Estimates, from a fitted model

# ML-estimated bulk modulus [GPa]; ML-estimated hardness H [HV]
YTeBr: 24 150
La0.05Gd0.95FeO4: 140 793
Al₂.₀₁SiO₂.₆F₃.₄H₀.₄₃: 90 900
Fe₀.₉Cr₀.₁Sb₂: 90 460
PrAlSe3: 61 300
K₀.₉Cs₀.₁Br: 15 8
Fe₃C₀.₈₈N₀.₂₂: 180 1100
Ta₆Fe₄Bi₁₂Se₉: 56 250
K₂Na₄Mg₃Sb₄: 24 180
Zn0.93Co0.07Se: 63 170
rhombohedral Fe(LaTe₂)₂ (No. 166): 45 190
Y₂Sc₅Fe₃O₁₅: 180 1000
NaCdSr2Br7: 23 54
Ni₂Mo₃S₀.₈₃P₀.₁₇: 260 900
P₂Nb₂PbO₁₂: 65 569
R-3m NaVTe2: 37 180
Y₀.₅Tm₀.₅B₂C₂: 130 480
Pr₆ErGe₂₀Ru₁₀: 130 592
Ba₅Bi₃: 29 120
Re₀.₉₅Fe₀.₀₅: 370 745
titanium monochloride (TiCl): 40 240
Eu3Bi4: 38 150
P5Te8: 26 180